formula & method & valence band discontinuity ΔE$_{v}$ (positive if higher in the film) [eV] \\
\hline
B3 BeTe(110)/tetragonal CuGaSe$_{2}$(110) heterojunction, fit 2 & ML-r²SCAN+rVV10 with HSE06 band edges & 0.09 \\